Surrogate-model predictions

Calculations on mobile interstitial Co in the +2 charge state in 3C-SiC with surrogate r2SCAN yield a diffusion barrier of 2.44 eV.